Output of a DFT surrogate for real and hypothetical materials.

Formula; Symmetry; Functional; Estimated least direct gap [eV]
As4 Ba3 Na3 Sb1; P2_1/m; ML-HSE; 1.28